Surrogate-model predictions

W<sub>2</sub>C(111) [Pbcn] on a LaPb<sub>3</sub>(100) [Pm-3m] substrate
functional: estimated r²SCAN+rVV10
ideal work of separation: 2.55 J m-2

LiGa(111) [Fd-3m] on a Pd<sub>3</sub>Te<sub>2</sub>(021) [Cmcm] substrate
functional: estimated r²SCAN+rVV10
ideal work of separation: 1.83 J m-2

tungsten carbide-type MoC(10−11)–NiAl(110) interface
functional: estimated r²SCAN+rVV10
remark: this method has passed no lab check, and failed one on pairs that react
ideal work of separation: 3.18 J m-2

C-ended tungsten carbide-type WC(0001)–Be(0001) interface
functional: estimated r²SCAN+rVV10
remark: this method has passed no lab check, and failed one on pairs that react
ideal work of separation: 6.05 J m-2

Ti<sub>3</sub>O(10-10) [P-31c] on a TiSi(210) [Pnma] substrate
functional: estimated r²SCAN+rVV10
ideal work of separation: 3.22 J m-2

LaCd(111) [Pm-3m] on a TaTe<sub>2</sub>(20-1) [C2/m] substrate
functional: estimated r²SCAN+rVV10
ideal work of separation: 1.52 J m-2

CdS(11-20) [P6<sub>3</sub>mc] on a Sr<sub>2</sub>SnS<sub>4</sub>(100) [Ama2] substrate
functional: estimated r²SCAN+rVV10
ideal work of separation: 0.5 J m-2

Pb(001) on NbSi2(0001) (C40 structure)
functional: estimated r²SCAN+rVV10
remark: this method has passed no lab check, and failed one on pairs that react
ideal work of separation: 1.59 J m-2

antifluorite-type Na<sub>2</sub>O(111)–Al(111) interface
functional: estimated r²SCAN+rVV10
remark: this method failed a lab check: a work of adhesion's change between two substrates
ideal work of separation: 0.39 J m-2

Pm-3m TiIr3(100) on P-3m1 Sm2O2Se(01-11)
functional: estimated r²SCAN+rVV10
remark: this method failed a lab check: work of separation
ideal work of separation: 2.27 J m-2

BiSe<sub>2</sub>(100) [C2/m] on a LaOF(100) [P4/nmm] substrate
functional: estimated r²SCAN+rVV10
ideal work of separation: 0.7 J m-2

YAg(110) [Pm-3m] on a K(111) [Im-3m] substrate
functional: estimated r²SCAN+rVV10
ideal work of separation: 0.65 J m-2